Estimates for ideal, clean interfaces

TlInTe2(100) [I4/mcm] covered by IrGe(011) [Pnma] was studied in estimated r2SCAN+rVV10 (remark: this method failed a lab check: work of separation), where its interfacial work of separation equals 0.79 J/m².